Surrogate-model predictions

formula  space group  case  method  migration barrier [eV]
SiC  F-43m  Sc migration by the vacancy mechanism, 3C, on Si's site, paired with a vacancy of Si, charge -2  estimated HSE06 hybrid DFT  4.07
diamond-cubic carbon  -  migration of the Ga interstitial, 3+ charge state  ML-predicted HSE06 hybrid DFT  2.47
monoclinic zirconium oxide  -  migration of the Co interstitial, neutral charge state  ML-HSE06 hybrid DFT  2.07
monoclinic hafnium dioxide  -  migration of the Si interstitial, 2- charge state  estimated r2SCAN meta-GGA  1.89